a-Y71Fe20Ni9 | ML-DFT (r2SCAN) (remark: a learned potential made the glass) | formation energy: 0.11 eV/atom
melt-quenched amorphous (ZrO2)0.86(SrO)0.14 | ML-r²SCAN+rVV10 (remark: a learned potential made the glass) | formation energy: -3.63 eV/atom
melt-quenched amorphous (Bi2O3)0.745(Ga2O3)0.142(PbO)0.113 | ML-r²SCAN+rVV10 (remark: a learned potential made the glass) | formation energy: -1.36 eV/atom
melt-quenched amorphous P8Se40S52 | ML-r²SCAN+rVV10 (remark: a learned potential made the glass) | formation energy: 0.05 eV/atom
melt-quenched amorphous (SrO)0.75(La2O3)0.25 | ML-r²SCAN+rVV10 (remark: a learned potential made the glass) | formation energy: -3.20 eV/atom
a-Fe63Mo33Bi4 | ML-DFT (r2SCAN) (remark: a learned potential made the glass) | formation energy: 0.30 eV/atom
melt-quenched amorphous Ag21As44Se35 | ML-r²SCAN+rVV10 (remark: a learned potential made the glass) | formation energy: 0.03 eV/atom
amorphous Sb89Ga11 oxide | ML-r²SCAN+rVV10 (remark: a learned potential made the glass) | formation energy: -1.48 eV/atom